Learned estimates of DFT results for known or invented materials:

## B3Cl3O3TeZn (C2/c)
ML-r²SCAN results
reflectance in the transparent region below the gap: 0.074

## Br6CsK3Tl2 (C2/m)
ML-HSE results
reflectance in the transparent region below the gap: 0.073

## pyrochlore-type In2O7Pd2
ML-HSE results
reflectance in the transparent region below the gap: 0.201

## strontium scandate (P21/m)
ML-r²SCAN and HSE06 results
reflectance in the transparent region below the gap: 0.099